compound & symmetry & case & method & result \\
\hline
(100) Zr$_{3}$Ga$_{4}$PPd$_{5}$Pt surface & C2, monoclinic & - & ML-RPBE & RPBE adsorption energy of H -0.32 eV \\
(201) SrNb$_{2}$O$_{6}$ surface & Pbam, orthorhombic & - & an ML model of the study of adsorption in HSE06+D4 (starting from r2SCAN's structures) & adsorption energy E$_{ads}$ of OH calculated using HSE06 with the D4 dispersion correction 1.55 eV \\
(1$\bar{1}$0) HfZn$_{2}$Ga$_{2}$ surface & P$\bar{1}$, triclinic & - & an ML model of the study of adsorption in HSE06+D4 (starting from r2SCAN's structures) & hydrogen adsorption energy E$_{ads}$ at the HSE06-D4 level -0.41 eV \\
(33$\bar{1}$) BaPd$_{5}$Ge$_{2}$ surface & Cc, monoclinic & - & an ML model of the study of adsorption in HSE06+D4 (starting from r2SCAN's structures) & fluorine adsorption energy E$_{ads}$ at the HSE06-D4 level -1.34 eV \\
(010) LiGdW$_{2}$O$_{8}$ surface & P2/c, monoclinic & - & ML-r²SCAN & E$_{ads}$ of OOH (r2SCAN) 4.72 eV \\
(11$\bar{2}$0) Al$_{11}$GaGe$_{8}$Bi$_{3}$As$_{9}$ surface & R3m, rhombohedral & - & ML-RPBE & RPBE adsorption energy of N 0.35 eV \\
(332) TiTcSn$_{4}$ surface & I422, tetragonal & - & an ML model of the study of adsorption in HSE06+D4 (starting from r2SCAN's structures) & sulfur adsorption energy E$_{ads}$ at the HSE06-D4 level -1.94 eV \\
HgS2 & Pbca & (001) surface & ML-RPBE & RPBE adsorption energy of H 0.82 eV \\
(001) C$_{17}$H$_{14}$CuN$_{3}$S surface & P$\bar{1}$, triclinic & - & an ML model of the study of adsorption in HSE06 (starting from r2SCAN+rVV10's structures) & HSE06 adsorption energy of H$_{2}$O -0.24 eV \\
(311) Li$_{4}$YGe$_{5}$ surface & Fddd, orthorhombic & - & ML-RPBE & *OH adsorption energy ΔE from RPBE -1.32 eV \\
(14$\bar{5}$0) LaW$_{6}$S$_{8}$ surface & R$\bar{3}$, rhombohedral & - & ML-RPBE & RPBE adsorption energy of C 3.16 eV \\
(011) Pu$_{2}$IrSi$_{3}$ surface & Fmmm, orthorhombic & - & an ML model of the study of adsorption in HSE06 (starting from r2SCAN+rVV10's structures) & E$_{ads}$(H) from HSE06 -0.75 eV \\
(01$\bar{1}$2) Mn$_{3}$ZnC surface & R$\bar{3}$m, rhombohedral & - & ML-RPBE & RPBE adsorption energy of Cl -1.29 eV \\
(221) Li$_{2}$LaSc$_{9}$ surface & P4/mbm, tetragonal & - & ML-RPBE & *OH adsorption energy ΔE from RPBE -2.48 eV \\
TmMgAu2 & Fm-3m & (211) surface & ML-RPBE & RPBE adsorption energy of O -1.62 eV \\
(11$\bar{2}$1) Hf$_{10}$Th$_{15}$Zr$_{3}$Sc$_{2}$ surface & P$\bar{6}$2m, hexagonal & - & an ML model of the study of adsorption in HSE06+D4 (starting from r2SCAN+rVV10's structures) & oxygen adsorption energy E$_{ads}$ at the HSE06-D4 level -3.50 eV \\
(12$\bar{3}$1) Tb$_{2}$TeO$_{6}$ surface & P321, trigonal & - & ML-r²SCAN & E$_{ads}$ of OH (r2SCAN) 0.24 eV \\
(001) La$_{8}$Co$_{3}$Ru surface & Cm, monoclinic & - & ML-r²SCAN & E$_{ad}$ of N using r²SCAN -1.76 eV \\
(001) La$_{2}$In$_{3}$Au$_{5}$N$_{10}$ surface & P$\bar{1}$, triclinic & - & an ML model of the study of adsorption in HSE06 (starting from r2SCAN's structures) & HSE06 adsorption energy of NH$_{3}$ -0.99 eV \\
Zr4SiC2 & Cmcm & (150) surface & ML-RPBE & RPBE adsorption energy of O -2.90 eV \\
La2Y5 & Fm-3m & (110) surface & an ML model of the study of adsorption in HSE06 (starting from r2SCAN's structures) & E$_{ads}$(H) from HSE06 -1.10 eV \\
(11$\bar{2}$0) Re$_{3}$Ru$_{4}$Pt surface & P$\bar{6}$m2, hexagonal & - & ML-RPBE & RPBE adsorption energy of H -0.62 eV \\
(0001) ReNb$_{3}$ surface & P6$_{3}$/mmc, hexagonal & - & ML-r²SCAN & E$_{ads}$ of H$_{2}$O (r2SCAN) -0.84 eV \\
(111) Y$_{2}$Zn$_{3}$Cu surface & Pmm2, orthorhombic & - & an ML model of the study of adsorption in HSE06+D4 (starting from r2SCAN's structures) & chlorine adsorption energy E$_{ads}$ at the HSE06-D4 level -2.68 eV \\